Neural-network predictions (not first-principles results):

Au₃CaBa (Cmcm) was studied in ML-r2SCAN, where its G-modulus equals 18.7 GPa.

Within ML-r2SCAN, Mg₃Ge₂Al (P4/mmm) is found to have a G-modulus of 21.4 GPa.

Within an ML model of a learned potential, amorphous SiO₂-Al₂O₃-Y₂O₃ (molar ratio 82.4:12.4:5.3) is found to have a mass density ρ_m of 2.53 g/cm^3.

amorphous Se7Ag8Te85 was studied in ML-r2SCAN+rVV10 (remark: a learned potential made the glass), where its E_form equals 0.11 eV per atom.

Within an ML model of the study of adsorption in HSE06 (starting from r2SCAN+rVV10's structures), the (100) surface of Cr2SiO5 (P21/c) is found to have a HSE06 adsorption energy of CO of -0.61 eV.

The (010) surface of Al5As3S3 (Cc) was studied in ML-r2SCAN+rVV10, where its ionization potential equals 6.05 eV.

SnInSbSe (R3m) was studied in ML-r2SCAN, quasi-harmonic to first order, where its r²SCAN orientation-averaged coefficient of linear thermal expansion at 300 K equals 7.6 ppm/°C.

Within ML-r2SCAN, the (2-1-12) surface of SrRhIrAs2 (P-31m) is found to have a workfunction of 3.80 eV.